To the reader: each result here is what a machine-learned model estimates the named functional would give, not a calculation or measurement. Some random noise has been added.

The energy of segregation (dopant at the optimal interface site minus dopant in the semiconductor) that ML-predicted r2SCAN assigns to substitutional C at the plane of contact between YGa6 and Si(001) (remark: an idealized interface) is about -0.94 eV.
Q: What is the ML-predicted HSE06 defect binding energy (pair and separate parts all uncharged, positive means bound) for the F_N substitutional defect adjacent to a single Si atom replacing N in bulk hexagonal BN? A: 4.5 eV.
Evaluating the incremental interstitial binding energy for O at an interstitial site trapped by the Al2V complex in germanium (remark: all defects neutral) with ML-predicted HSE06 gives about 3.55 eV.
The short answer is that the ML-predicted HSE06 defect-pair binding energy for the 1NN complex of an interstitial Ag atom with an interstitial Pd atom in BN (F-43m) (remark: all defects neutral) is 3.27 eV.
Entry for interstitial Zr next to an extra vanadium atom between lattice sites in HfO2 (Pca21): ML-predicted HSE06 complex binding energy (sum of the two neutral formation energies minus that of the neutral pair) = 0.7 eV.
According to ML-predicted HSE06, the sequential binding energy (energy with which the preformed neutral cluster holds one further neutral interstitial) for germanium containing interstitial B attached to the dopant-decorated vacancy CV equals 5.5 eV.
The ML-predicted r2SCAN functional places the dopant segregation energy (best interface site relative to the semiconductor interior, negative if the interface is preferred) for the CaGe (CrB type)/Si(110) heterointerface hosting a single Zn atom replacing Si (remark: an idealized interface) at -1.8 eV.
For the work of separation for Ta(110) in contact with fluorite-type SrF2(111) across an interface containing Ti impurities at 1.4e15 cm⁻² (remark: this method failed a lab check: a work of adhesion's change between two substrates), the ML-predicted r2SCAN+rVV10 value is 0.9 J/m².
For the Cu(111)/fluorite-type SrF2(110) interface after the addition of 7.5 atoms/nm² of N (remark: this method failed a lab check: a work of adhesion's change between two substrates), ML-predicted r2SCAN+rVV10 gives the impurity-modified work of separation as 0.46 J/m2.
The ML-predicted r2SCAN value of the interface segregation energy for P substituting for Si at the junction of NbNi3 and Si(001) (remark: an idealized interface) is about -0.6 eV.
For an extra Ag atom on the monolayer and an added Cl atom on top of the layer in adjacent positions in the monolayer MoTe2 lattice, the binding energy (cost of moving the two defects far apart, all species neutral) at the ML-predicted HSE06 level of theory is 2.26 eV.
For the binding energy of the added interstitial for a single Au interstitial held at the dopant-decorated vacancy Se2V in Si (Fd-3m) (remark: all defects neutral), the ML-predicted HSE06 value is 4.2 eV.
